These notes report only estimates from a machine-learned model of what the named methods would give, not calculations or measurements. Some random noise has been added.

The ML-predicted r²SCAN+rVV10 functional places the film-substrate work of separation (including relaxation, with the impurity remaining on the surface where it is more stable) for Ru (0001) in contact with LiF (001) across an interface containing an amount of S equivalent to 0.57 ML (remark: this method failed a lab check: a work of adhesion's change between two substrates) at 0.2 J m-2.
What does ML-predicted r²SCAN+rVV10 give for the work of separation of the interface between Pd (001) and MoC (10-10) containing 2.7e14 atoms/cm² of Cl (remark: this method has passed no lab check, and failed one on pairs that react)? about 2.4 J m-2.
ML-predicted DFT-r2SCAN | V2C (111) covered first with C at a coverage of 0.59 ML and then with NiAl (110) (remark: not checked against measurements) | relaxed work of separation (cost per unit area of detaching the film, with the impurity on the more favourable face) | 2.2 J m-2
Within the ML-predicted DFT-r2SCAN approximation, the relaxed work of separation (impurity left on the energetically preferred surface) for Al (111) on TaB (111) with a sheet density of 9.2e14 Cr atoms per cm² where the two meet (remark: not checked against measurements) takes the value 4.1 J m-2.
Next is Pb (111) on MgO (110) with 2.7e14 Cl atoms per square centimetre between them (remark: not checked against measurements), where ML-predicted DFT-r2SCAN puts the relaxed work of separation (cost per unit area of detaching the film, with the impurity on the more favourable face) at about 0.8 J m-2.
